Note: every value here is a machine-learned estimate of the named method's result; none was calculated or measured. Some random noise has been added.

Checked the ML-predicted DFT-r2SCAN impurity-modified work of separation for Au(001) on bixbyite-type In2O3(110) with 0.89 ML of magnesium between them (remark: not checked against measurements) and got about 1.74 J/m².
Turning to monolayer MoSe2 with silicon occupying one Se site sitting right next to tantalum on the Mo sublattice, the ML-predicted DFT-HSE06 defect binding energy (pair and separate parts all uncharged, positive means bound) amounts to 0.4 eV.
Modelling Hf in an interstitial position complexed with a Br atom occupying a N lattice site in hexagonal BN with ML-predicted DFT-HSE06, one finds that the E_bind for neutral pair from neutral constituents (> 0 is attractive) is 2.2 eV.
Result for the Rh(001)/corundum-type Ga2O3(11-20) interface with 0.91 ML of boron (remark: not checked against measurements), ML-predicted DFT-r2SCAN level, relaxed interfacial work of separation: 1.9 J/m².
With ML-predicted DFT-HSE06, the binding energy (positive if they attract) (between neutral defects) for the complex formed by a Ta interstitial defect and a S interstitial defect (Ta_{i}–S_{i}) in diamond cubic Si (Fd-3m, cubic) is about 0.5 eV.
In ML-predicted DFT-r2SCAN, the interfacial dopant segregation energy associated with the zinc interstitial located at the Si(001)/amorphous Zr0.7La0.3O1.85 boundary (remark: an idealized interface; a learned potential made the glass) is about -1.0 eV.
For the defect in diamond-cubic Ge (Fd-3m) made by adding a single palladium interstitial to a vacant site bordered by two Se in substitutional positions (remark: all defects neutral), ML-predicted DFT-HSE06 gives the stepwise interstitial binding energy as 2.2 eV.
In the ML-predicted DFT-HSE06 description of the (Si_Zn + Ta_In) complex in InGaZnO4 (P2/m, an ordered alloy), the pairing energy (neutral pair from neutral constituents, > 0 is attractive) is -1.0 eV.
The pairing energy for neutral pair from neutral constituents (positive means attraction) for a vacancy of Al next to P on Al's site in wurtzite AlN (P63mc), according to ML-predicted DFT-HSE06, is 5.6 eV.
